ML estimates for known or invented materials:

ML-r²SCAN run on Ta5Rh4Pd (space group P4/mmm) finished: plasma frequency = 6.48 eV
ML-r²SCAN run on Y2Cu2GaSi (space group P-6m2) finished: plasma frequency = 3.87 eV